amorphous Ta–Si–La–Ti–O (14.5 at.% Ta, 10.1 at.% Si, 3.8 at.% La, 3.2 at.% Ti and 68.5 at.% O) by an ML model of a learned potential => density 5.20 g/cm³
KDyS2 [R-3m, no. 166] by ML-r2SCAN+rVV10 => formation energy -2.22 eV/atom
CdSO4 (cadmium sulfate) [C2/c, no. 15] by ML-DFT-r2SCAN => shear modulus 27.9 GPa
Ni6NbZn [Fm-3m], (110) surface by ML-DFT-r2SCAN => surface energy 2.52 J/m2
InAs/In0.1875Al0.625Ga0.1875As0.4375Sb0.5625 on In0.75Al0.25As(001) by ML-HSE06 + SOC (remark: this method failed a lab check) => hole barrier from the first layer into the second -0.10 eV
orthorhombic ScAlN2(100) [wurtzite (11-20)] covered by rhombohedral Ni3Se2(10-11) by ML-r2SCAN+rVV10 (remark: this method failed a lab check) => work of separation 1.32 J/m²
S4H3FN2O2 [P21/c] by ML-r2SCAN+rVV10 => formation energy -0.58 eV/atom
Sr6Ga3Si4Sn9Rh13 [P-3m1, no. 164], (10-12) slab by ML-DFT-r2SCAN => surface energy 1.06 J/m2
Cs3Ba6Nb2Ge2Br13 [P-1] by ML-r2SCAN+rVV10 => bulk modulus 19.4 GPa
Ba2RhO4 [P21/c] by ML-DFT-HSE06 => estimated band gap 2.13 eV
amorphous In67Ba28Ta5 oxide by ML-r2SCAN+rVV10 (remark: a learned potential made the glass) => density 6.42 g/cm³
Mg8Co7Sn8Ru8Pt [P4/nmm, no. 129] by ML-r2SCAN, quasi-harmonic to first order => mean linear thermal expansion at 300 K by r2SCAN 11.6 10⁻⁶/K
Li2Tc2B3AsO14 [P1, no. 1] by ML-DFT-r2SCAN => mean linear thermal expansion at 300 K 11.4 ppm/K
amorphous TiSiTe (atomic ratio Ti:Si:Te = 8:11:81) by ML-r2SCAN with HSE06's shift (remark: a learned potential made the glass; this method failed a lab check) => estimated Tauc gap 0.76 eV
K3Ni2PaO6 [C2/m, no. 12] by ML-r2SCAN+U => formation energy -2.22 eV/atom
TlReO2F4 [P-42_1m, no. 113], Mo replacing Re by ML-r2SCAN+rVV10 with HSE06 band edges (remark: further charges may be stable) => transition level above valence band (+1/0) 1.04 eV